Provenance: each value below was estimated by a machine-learned model emulating the named method, and none was calculated or measured. Some random noise has been added.

With ML-r2SCAN, the work of separation for NiAl(110) on NiSi2(110) (fluorite structure) with 3.9e14 atoms/cm² of O trapped beneath the film (remark: not checked against measurements) is 1.5 J/m2.
Result for the Co(0001)/Ti-ended tetragonal perovskite-type PbTiO3(100) interface with 4.6 Ti atoms per square nanometre (remark: this method failed a lab check: a work of adhesion's change between two substrates), ML-r2SCAN+rVV10 level, work of separation (relaxed separated slabs minus the joined interface, per unit area, with the impurity on its preferred side): 2.30 J/m2.
The entry for a film of Cu(111) on β-YF3-type YF3(010) with N at 0.30 monolayer coverage at the interface (remark: not checked against measurements) records the ML-r2SCAN relaxed separation work as 0.27 J/m².
For reference, the ML-r2SCAN work of separation (relaxed separated slabs minus the joined interface, per unit area, with the impurity on its preferred side) for the Al(111)/HfSi2(111) (C49 structure) boundary decorated with N at a dose of 1.1e15 cm^-2 (remark: not checked against measurements) is 1.40 J/m².
Our ML-r2SCAN estimate of the relaxed work of separation for Ir(111) on HfO2(111) (baddeleyite structure) with 10.3 O atoms per square nanometre trapped beneath the film (remark: not checked against measurements) is 0.0 J/m2.
